Neural-network predictions for materials that may not exist:

In₀.₁₂₅Ga₀.₈₇₅As₀.₅₆₂₅P₀.₄₃₇₅/In₀.₀₆₂₅Al₀.₃₇₅Ga₀.₅₆₂₅As₀.₁₈₇₅P₀.₈₁₂₅ heterojunction, coherently strained to (001)-oriented AlP | ML-HSE06 with spin–orbit coupling (remark: this method failed a lab check) | valence band step from In₀.₀₆₂₅Al₀.₃₇₅Ga₀.₅₆₂₅As₀.₁₈₇₅P₀.₈₁₂₅ to In₀.₁₂₅Ga₀.₈₇₅As₀.₅₆₂₅P₀.₄₃₇₅: 0.52 eV